| Compound | Theory | Remark | εs |
|---|---|---|---|
| Zr0.46Hf0.43Si0.11O2 glass | ML-r²SCAN | a learned potential made the glass | 19.1 |
| Al0.95Te0.05O1.525 glass | ML-r²SCAN | a learned potential made the glass | 9.0 |